Machine-learning estimates, not calculations

Ti₃Al(0001) with a Nb₃Si₂(111) overlayer was studied in ML-r2SCAN+rVV10, where its work of separation (WoS) equals 4.05 J/m².
RbYS₂(10-14) with a ScB₁₂(111) overlayer was studied in ML-r2SCAN+rVV10 (remark: this method failed a lab check: work of separation), where its work of separation (WoS) equals 0.95 J/m².
Within ML-r2SCAN+rVV10, P6/mmm NbAu2(10-10) on F-43m BP(100) (remark: this method failed a lab check: work of separation) is found to have a work of separation (WoS) of 4.38 J/m².
Within ML-r2SCAN+rVV10, AgScO₂(01-12) with a BaNb₄O₆(001) overlayer (remark: this method failed a lab check: work of separation) is found to have a work of separation (WoS) of 1.02 J/m².
Within ML-r2SCAN+rVV10, P21/m TaSe3(10-2) on Pm-3m LaPb3(110) is found to have a work of separation (WoS) of 1.27 J/m².
Within ML-r2SCAN+rVV10, BaHI(001) with a Cu(110) overlayer (remark: this method failed a lab check: work of separation) is found to have a work of separation (WoS) of 0.5 J/m².
Within ML-r2SCAN+rVV10, MoN-terminated MoN(11−20) (δ-MoN type) covered by Ca(001) (remark: this method has passed no lab check, and failed one on pairs that react) is found to have an interfacial cleavage energy of 2.14 J/m².
tetragonal GeO₂(110) with a V(110) overlayer was studied in ML-r2SCAN+rVV10 (remark: this method failed a lab check: work of separation), where its work of separation (WoS) equals 3.28 J/m².